Estimates, from a fitted model

For each compound: ML-estimated electron effective mass [m₀]; ML-estimated total thermal conductivity [W/mK]; ML-estimated bulk modulus B [GPa]; ML-estimated melting point [kelvins]
Pb0.9Ge0.1S: 0.156 0.87 42.8 1138
Bi2Cu0.4158Se3Tl0.0042: 0.184 0.68 42.2 938
aluminium monoxide (AlO): 1.15 22.5 127 1923
AgGa5S8: 0.262 1.92 48.5 1325
Gd2HgSe4: 0.170 1.05 60 1551
CdSiSb2: 0.053 4.68 56 824
Ag0.75Na0.25Cl: 0.413 0.53 34.9 688
K0.4Tl0.6Se: 0.388 0.52 19.8 807